Crystal  Symmetry  Functional  Estimated Eg [eV]
Ca2Y2AlAsS2O13  #2  ML-r2SCAN meta-GGA  4.68